Machine-learning estimates, not calculations

{"compound": "monoclinic HfO2", "system": "Lu atom occupying a Hf site beside I at an O site", "method": "surrogate HSE06", "remark": "shallow levels aren't counted", "transition level above valence band (+2/0) [eV]": 1.4}
{"compound": "alpha-Al2O3", "space_group": "R-3c", "system": "first-neighbour pair formed by the C_i defect and the Mn interstitial", "method": "surrogate HSE06", "remark": "shallow levels aren't counted", "+3/+2 ionization level above the VBM [eV]": 2.47}
{"compound": "4H-SiC", "system": "Pd-on-C substitution immediately neighbouring the P_C substitutional defect", "method": "estimated HSE06", "remark": "shallow levels aren't counted", "ε(+1/0) − E_V [eV]": 1.64}